Estimates for ideal, clean interfaces

| Formula | Theory | Remark | Work of separation W_sep [J/m^2] |
|---|---|---|---|
| cubic GaP(110)/orthorhombic Bi₂SiO₅(110) junction | ML-estimated r2SCAN+rVV10 | - | 1.31 |
| P63/mcm Zr5Si3(10-10) on P63/mmc Ti2GaN(0001) | ML-estimated r2SCAN+rVV10 | - | 4.41 |
| ζ-Fe2N-type W₂C(010)/cubic PdCu₃(111) junction | ML-estimated r2SCAN+rVV10 | - | 4.08 |
| cubic CoAl(110)/Pu2C3-type Y₂C₃(100) junction | ML-estimated r2SCAN+rVV10 | - | 2.32 |
| tetragonal FePt(101)/orthorhombic BaAg₂(011) junction | ML-estimated r2SCAN+rVV10 | - | 1.9 |
| Cu(111)/MoSi₂(101) stack | ML-estimated r2SCAN+rVV10 | this method has passed no lab check, and failed one on pairs that react | 3.49 |
| body-centered cubic Ra(110)/rutile-type IrO₂(100) junction | ML-estimated r2SCAN+rVV10 | - | 3.45 |
| hexagonal MoS₂(0001)/trigonal MgAl₂C₂(0001) junction | ML-estimated r2SCAN+rVV10 | - | 0.55 |
| tetragonal MoO₂(101)/hexagonal BaAg₅(0001) junction | ML-estimated r2SCAN+rVV10 | - | 1.68 |
| tetragonal TaP(103)/cubic BeS(110) junction | ML-estimated r2SCAN+rVV10 | this method failed a lab check: work of separation | 0.49 |
| rock-salt NbN(100)/cubic Rb₃AuO(110) junction | ML-estimated r2SCAN+rVV10 | this method failed a lab check: work of separation | 0.42 |
| cubic RbBr(110)/cubic SiC₂N₄(100) junction | ML-estimated r2SCAN+rVV10 | - | 0.44 |